Surrogate-model predictions

Q: What does ML-estimated r²SCAN+rVV10 give for a Pd7Se2 (001) [P2_1/c]/Au (111) [Fm-3m] stack?
A: The work of separation is 2.08 J/m².

Task: estimate the ML-estimated r²SCAN+rVV10 result for a ZrPtGe (001) [Pnma]/Sn (100) [I4_1/amd] stack.
Answer: work of separation 2.21 J/m²

Q: What does ML-estimated r²SCAN+rVV10 give for a CaMoO4 (001) [I4_1/a]/Xe (111) [Fm-3m] stack?
A: The work of separation is 0.21 J/m².

Task: estimate the ML-estimated r²SCAN+rVV10 result for a Ti5Se4 (100) [I4/m]/BaHI (001) [P4/nmm] stack (remark: this method failed a lab check: work of separation).
Answer: work of separation 0.2 J/m²

Task: estimate the ML-estimated r²SCAN+rVV10 result for P63/mcm Zr5Al3C(0001) on P-3m1 Ta2C(0001).
Answer: work of separation 4.49 J/m²

Q: What does ML-estimated r²SCAN+rVV10 give for a Nb2B3 (010) [Cmcm]/Ti3SiC2 (0001) [P6_3/mmc] stack?
A: The work of separation is 4.4 J/m².

Task: estimate the ML-estimated r²SCAN+rVV10 result for a Cu (110) [Fm-3m]/La2Pd2O5 (100) [P4_2/m] stack (remark: this method failed a lab check: work of separation).
Answer: work of separation 1.29 J/m²

Task: estimate the ML-estimated r²SCAN+rVV10 result for a NdHg (110) [Pm-3m]/LaCrO3 (100) [Pnma] stack (remark: this method failed a lab check: work of separation).
Answer: work of separation 2.17 J/m²

Q: What does ML-estimated r²SCAN+rVV10 give for a V3Ge (110) [Pm-3n]/VB2 (10-12) [P6/mmm] stack?
A: The work of separation is 5.53 J/m².

Q: What does ML-estimated r²SCAN+rVV10 give for I4/mcm Hf2Ge(101) on P63/mmc Pr(0001)?
A: The work of separation is 2.41 J/m².

Task: estimate the ML-estimated r²SCAN+rVV10 result for a Be (0001) [P6_3/mmc]/CoB (210) [Pnma] stack.
Answer: work of separation 3.86 J/m²

Task: estimate the ML-estimated r²SCAN+rVV10 result for a Ti (10-11) [P6_3/mmc]/W2C (101) [Pbcn] stack.
Answer: work of separation 5.62 J/m²

Task: estimate the ML-estimated r²SCAN+rVV10 result for a CuAl (001) [C2/m]/MnSb (10-10) [P6_3/mmc] stack.
Answer: work of separation 1.89 J/m²

Task: estimate the ML-estimated r²SCAN+rVV10 result for a Cu3Ge (001) [Pmmn]/Co2FeAl (100) [Fm-3m] stack.
Answer: work of separation 3.66 J/m²

Q: What does ML-estimated r²SCAN+rVV10 give for P63/mmc Sr(10-11) on I41md TaAs(103)?
A: The work of separation is 1.79 J/m².

Task: estimate the ML-estimated r²SCAN+rVV10 result for P4/mmm FePt(001) on P-3m1 Rb2PtC2(10-10) (remark: this method failed a lab check: work of separation).
Answer: work of separation 0.49 J/m²

Task: estimate the ML-estimated r²SCAN+rVV10 result for a BAs (111)B [F-43m]/BeS (111)A [F-43m] stack.
Answer: work of separation 2.72 J/m²

Q: What does ML-estimated r²SCAN+rVV10 give for a TiB2 (10-12) [P6/mmm]/CsPbBr3 (100) [Pm-3m] stack (remark: this method failed a lab check: work of separation)?
A: The work of separation is 1.78 J/m².

Task: estimate the ML-estimated r²SCAN+rVV10 result for a CuAu3 (110) [Pm-3m]/Zr3Te (110) [I-4] stack.
Answer: work of separation 4.29 J/m²

Q: What does ML-estimated r²SCAN+rVV10 give for a BaZnO2 (01-12) [P3_121]/TiPtGe (100) [F-43m] stack?
A: The work of separation is 1.98 J/m².

Task: estimate the ML-estimated r²SCAN+rVV10 result for a PaN (100) [Fm-3m]/Ag2O3 (010) [Fdd2] stack (remark: this method failed a lab check: work of separation).
Answer: work of separation 10.82 J/m²

Q: What does ML-estimated r²SCAN+rVV10 give for a NbSe2 (0001) [P6_3/mmc]/NiPS3 (001) [C2/m] stack (remark: this method failed a lab check: work of separation)?
A: The work of separation is 0.35 J/m².

Q: What does ML-estimated r²SCAN+rVV10 give for the antifluorite-type Na2O (111)–Zr (0001) interface (remark: this method failed a lab check: a work of adhesion's change between two substrates)?
A: The work of separation is 0.7 J/m².

Q: What does ML-estimated r²SCAN+rVV10 give for a ZnSiN2 (120) [Pna2_1]/Li3PO4 (100) [Pnma] stack?
A: The work of separation is 1.99 J/m².